Rough figures, taken from calculations and perturbed at random

Calculations on a single C atom replacing O immediately neighbouring C occupying one O site in o-HfO2 in Pca21 with approximate HSE06 (remark: a level of C_O–C_O may be missing) yield a binding energy when E_F lies at the conduction band's bottom of -0.76 eV.